README: all listed values are machine-learned estimates of what the stated method would give and should not be cited as calculations or measurements. Some random noise has been added.

This section concerns a vacancy of O next to H on O's site in rutile TiO2 (P42/mnm), whose pairing energy for neutral pair from neutral constituents (isolated defects minus complex) in ML-estimated HSE06 hybrid DFT is 0.9 eV.
For the (As_O + Ta_In) complex in IGZO (InGaZnO4) (No. 10, ordered alloy), ML-estimated HSE06 hybrid DFT gives the pairing energy (positive if bound) for neutral defects as 1.38 eV.
At the ML-estimated HSE06 hybrid DFT level, the E_b for neutral defects (energy released on pairing) for a vacancy of O next to Mo on Sc's site in cubic Sc2O3 (Ia-3) is 0.0 eV.
Modelling Cu on Sn's site next to interstitial N in rutile SnO2 (P42/mnm) with ML-estimated HSE06 hybrid DFT, one finds that the pair binding energy (neutral pair from neutral constituents, energy cost of separating the pair) is about 2.1 eV.
The table lists the ML-estimated HSE06 hybrid DFT association energy for neutral defects (positive = bound) for Ga on Hf's site next to Se on O's site in HfZrO4 (Pc, an ordered alloy) as 2.06 eV.
System: the nearest-neighbour pair of one Fe atom adsorbed on the sheet and Zr substituting for Te in 1L MoTe$_2$ (remark: all defects neutral); functional: ML-estimated HSE06 hybrid DFT; defect-defect binding energy: 1.2 eV.
Next is an Au interstitial complexed with P on the Ge site in tetragonal germanium(IV) oxide, where ML-estimated HSE06 hybrid DFT puts the binding energy (positive if they attract) (between neutral defects) at 2.6 eV.
For Hf on Al's site next to S on O's site in α-Al2O3 (R-3c), ML-estimated HSE06 hybrid DFT gives the pair binding energy (neutral pair from neutral constituents, positive = bound) as about -0.08 eV.
According to ML-estimated HSE06 hybrid DFT, the binding energy of the complex for neutral defects (energy released on pairing) for the Te_O-Hᵢ associate in baddeleyite (ZrO₂) equals -0.03 eV.
For the binding energy of the complex (neutral defects, isolated defects minus complex) of a defect pair of strontium on a lattice site and a zirconium interstitial defect in cubic diamond (C), ML-estimated HSE06 hybrid DFT yields about 8.0 eV.
The binding energy (positive if they attract) (between neutral defects) obtained with ML-estimated HSE06 hybrid DFT for the Au-Zr pair (Au_i–Zr_i) in wurtzite zinc oxide is 1.75 eV.
